Machine-learning estimates, not calculations

3C-carborundum (space group F-43m), Cl atom occupying a C lattice site adjacent to an Ag atom occupying a C lattice site | ML-HSE06 hybrid DFT | binding energy for Ag<sub>C</sub><sup>-2</sup> + Cl<sub>C</sub><sup>+1</sup> → (Ag<sub>C</sub>-Cl<sub>C</sub>)<sup>-1</sup> (isolated defects minus complex): 2.49 eV
LiTaO3 (space group R3c), Mn migration by the interstitial mechanism, rhombohedral, charge 0 | ML-predicted r2SCAN meta-GGA | migration barrier: 0.91 eV
sinoite (disilicon dinitride oxide), Hf atom occupying a Si lattice site adjacent to a F atom occupying an O lattice site | ML-HSE06 hybrid DFT (remark: shallow levels aren't counted) | (-3/-1) level relative to the valence band maximum: 6.28 eV
hexagonal boron nitride, Cd atom occupying a B lattice site adjacent to a C atom occupying a N lattice site | surrogate HSE06 hybrid DFT | binding energy for neutral pair from neutral constituents (isolated defects minus complex): 1.28 eV
monoclinic hafnium(IV) oxide (space group P2<sub>1</sub>/c), Be atom occupying a Hf lattice site adjacent to a Ba atom occupying a Hf lattice site | ML-HSE06 hybrid DFT | binding energy for Ba<sub>Hf</sub><sup>-1</sup> + Be<sub>Hf</sub><sup>-2</sup> → (Ba<sub>Hf</sub>-Be<sub>Hf</sub>)<sup>-3</sup> (isolated defects minus complex): 1.46 eV
diamond cubic Si (space group Fd-3m), Be on Si's site next to a vacancy of Si | ML-HSE06 hybrid DFT (remark: shallow levels aren't counted) | (-2/-1) level relative to the valence band maximum: 0.87 eV
ZnS (space group F-43m), Zr migration by the interstitial mechanism, zinc-blende, charge +3 | estimated HSE06 hybrid DFT | migration barrier: 1.63 eV
hafnium zirconate (space group Pc), Fe atom occupying a Zr lattice site adjacent to a Ca atom occupying a Hf lattice site, modeled as an ordered alloy | estimated HSE06 hybrid DFT (remark: shallow levels aren't counted) | (0/+1) level relative to the valence band maximum: 0.73 eV
bixbyite In2O3 (space group Ia-3), P on In's site next to interstitial Cu | estimated HSE06 hybrid DFT (remark: shallow levels aren't counted) | (+1/+3) level relative to the valence band maximum: 1.92 eV
wurtzite AlN (space group P63mc), As on N's site next to Sn on Al's site | ML-predicted HSE06 hybrid DFT | binding energy for Fermi level in the middle of the gap (isolated defects minus complex): 0.24 eV
indium gallium zinc oxide (space group P2/m), Li atom occupying a Zn lattice site adjacent to a Be atom occupying a Ga lattice site, modeled as an ordered alloy | ML-HSE06 hybrid DFT | binding energy for Be<sub>Ga</sub><sup>0</sup> + Li<sub>Zn</sub><sup>0</sup> → (Be<sub>Ga</sub>-Li<sub>Zn</sub>)<sup>0</sup> (isolated defects minus complex): 0.42 eV
alpha-Al2O3 (space group R-3c), Be on Al's site next to N on O's site | estimated HSE06 hybrid DFT | binding energy for neutral pair from neutral constituents (isolated defects minus complex): 1.26 eV
m-zirconium(IV) oxide, W atom occupying a Zr lattice site adjacent to a Ta atom occupying a Zr lattice site | ML-HSE06 hybrid DFT | binding energy for neutral pair from neutral constituents (isolated defects minus complex): 0.14 eV
C (space group Fd-3m), As on C's site next to I on C's site | ML-predicted HSE06 hybrid DFT | binding energy for As<sub>C</sub><sup>+1</sup> + I<sub>C</sub><sup>+2</sup> → (As<sub>C</sub>-I<sub>C</sub>)<sup>+3</sup> (isolated defects minus complex): -2.72 eV
WSe2 (space group P63/mmc), Mo migration by the interstitial mechanism, bulk 2H, charge +2 | ML-r2SCAN meta-GGA | migration barrier: 1.46 eV
zinc monoxide, N atom occupying an O lattice site adjacent to a F atom occupying an O lattice site | estimated HSE06 hybrid DFT | binding energy for Fermi level at the conduction band minimum (isolated defects minus complex): 0.58 eV
β-trisilicon tetranitride, O interstitial adjacent to an As atom occupying a N lattice site | ML-predicted HSE06 hybrid DFT | binding energy for As<sub>N</sub><sup>+2</sup> + O<sub>i</sub><sup>0</sup> → (As<sub>N</sub>-O<sub>i</sub>)<sup>+2</sup> (isolated defects minus complex): 2.44 eV
cassiterite (tin(IV) oxide), Ni interstitial adjacent to a Ca atom occupying a Sn lattice site | estimated HSE06 hybrid DFT | binding energy for neutral pair from neutral constituents (isolated defects minus complex): 5.05 eV
zinc telluride, Te self-interstitial adjacent to a Mn atom occupying a Zn lattice site | ML-HSE06 hybrid DFT (remark: shallow levels aren't counted) | (0/+1) level relative to the valence band maximum: 0.44 eV
2H-MoS2 (space group P63/mmc), La on Mo's site next to Se on S's site | ML-predicted HSE06 hybrid DFT | binding energy for La<sub>Mo</sub><sup>+1</sup> + Se<sub>S</sub><sup>0</sup> → (La<sub>Mo</sub>-Se<sub>S</sub>)<sup>+1</sup> (isolated defects minus complex): 0.12 eV
beta-Ga2O3 (space group C2/m), Li on Ga's site next to Nb on Ga's site | ML-estimated HSE06 hybrid DFT (remark: shallow levels aren't counted) | (-1/0) level relative to the valence band maximum: 3.74 eV
rutile germanium(IV) oxide, Cr interstitial adjacent to an As atom occupying a Ge lattice site | ML-predicted HSE06 hybrid DFT (remark: shallow levels aren't counted) | (-1/0) level relative to the valence band maximum: 3.57 eV
YOF (space group R-3m), Nb migration by the vacancy mechanism, rhombohedral, on Y's site, paired with a vacancy of Y, charge -1 | surrogate r2SCAN meta-GGA | migration barrier: 3.43 eV
magnesium monoxide, Zn atom occupying a Mg lattice site adjacent to a B atom occupying a Mg lattice site | ML-HSE06 hybrid DFT | binding energy for B<sub>Mg</sub><sup>+1</sup> + Zn<sub>Mg</sub><sup>+1</sup> → (B<sub>Mg</sub>-Zn<sub>Mg</sub>)<sup>+2</sup> (isolated defects minus complex): 0.35 eV
gallium monophosphide, interstitial Mn diffusion, net charge 0 | ML-HSE06 hybrid DFT | migration barrier: 0.67 eV
gallium mononitride, Cl interstitial adjacent to a Be atom occupying a Ga lattice site | surrogate HSE06 hybrid DFT | binding energy for Fermi level in the middle of the gap (isolated defects minus complex): 1.74 eV
2H-tungsten(IV) sulfide, Se atom occupying a S lattice site adjacent to a Re atom occupying a W lattice site | surrogate HSE06 hybrid DFT (remark: shallow levels aren't counted) | (0/+1) level relative to the valence band maximum: 1.02 eV
platinum, Pt-vacancy-assisted migration of Pt-site K | ML-estimated r2SCAN meta-GGA | migration barrier: 1.93 eV
zinc-blende AlAs (space group F-43m), interstitial Cr next to interstitial F | ML-predicted HSE06 hybrid DFT | binding energy for Cr<sub>i</sub><sup>+1</sup> + F<sub>i</sub><sup>-1</sup> → (Cr<sub>i</sub>-F<sub>i</sub>)<sup>0</sup> (isolated defects minus complex): 0.73 eV
zircon-type hafnium(IV) silicate, C interstitial adjacent to a missing Si atom | ML-estimated HSE06 hybrid DFT | binding energy for neutral pair from neutral constituents (isolated defects minus complex): 7.88 eV